Surrogate-model predictions

When Ge at a Zn site beside As at a Zn site in zinc-blende ZnTe is calculated with surrogate HSE06 (remark: shallow levels aren't counted), the thermodynamic charge transition level (+1/-1) from the valence band is 1.17 eV.

When Be on Si's site next to Br on O's site in ZrSiO4 (I41/amd) is calculated with surrogate HSE06 (remark: shallow levels aren't counted), the transition level for +1/0 relative to the VBM is 1.42 eV.